amorphous S-Ge-Si-Te (27 at.% Ge, 20 at.% Si and 15 at.% Te, balance S) was studied in an ML model of a learned potential, where its dens. equals 3.10 g/cm³. Within ML-r2SCAN with HSE06 band edges, Ti2Pd3 on GaN(000-1) (remark: this method failed a lab check) is found to have an n-type SBH of 0.85 eV. Within ML-r²SCAN, S4 Sn1 Zn2 [I-42m] (temperature: 300) is found to have a Tr(κL)/3 of the isotopically pure material at room temperature (BTE, r2SCAN functional) of 10.8 W/m-K. Within ML-RPBE, the (10-10) surface of Hf6OsBi2 [P-62m] is found to have a RPBE ΔE_ads(*H) of -1.08 eV. Co1 Cu1 In1 Pd2 [Fmm2] was studied in ML-r²SCAN, where its compression modulus equals 153 GPa. Within ML-HSE06, Zn14HgCdO16 [P4/mmm] is found to have a predicted VBM–CBM gap of 1.24 eV. Rb3SbS4 [Pnma] was studied in ML-r2SCAN+rVV10, where its predicted VBM–CBM gap equals 2.58 eV. amorphous Si-Ta-Zr (32 at.% Ta and 20 at.% Zr, balance Si) was studied in ML-r²SCAN (remark: a learned potential made the glass), where its dens. equals 8.85 g/cm³. Within ML-r²SCAN, Al3 Ca3 Ge2 Pd1 [P-62m] is found to have a Drude plasma frequency of 3.24 eV. Within ML-r²SCAN, Co1 Ni1 Tl2(101) [P4/mmm] is found to have a work function Φ of 3.91 eV. Within ML-r²SCAN, C18H18O5 [C2] (temperature: 300) is found to have a Tr(κL)/3 of the isotopically pure material at room temperature (BTE, r2SCAN functional) of 1.32 W/m-K. crystalline W3HfC4/amorphous Al2O3 was studied in ML-r²SCAN (remark: a learned potential made the glass), where its work per unit area to separate the interface without relaxation equals 1.38 J/m^2. Within ML-r²SCAN, Ca2 Mn1 N4 W1 [Pmn2_1] is found to have an electron effective mass m* of 2.02 mₑ. Within ML-r2SCAN+rVV10, Fm-3m CoSi2(111) on Pmmn CrSBr(001) (remark: this method failed a lab check) is found to have an interfacial work of separation of 0.25 J/m^2. Ag1 Cs1 La2 Se4(023) [Cmcm] was studied in ML-r2SCAN+rVV10, where its VBM depth below vacuum equals 4.50 eV. a film of TaBO4(100) [I4_1/amd] on MgSc2S4(110) [Fd-3m] was studied in ML-r2SCAN+rVV10 (remark: this method failed a lab check), where its interfacial work of separation equals 0.96 J/m^2.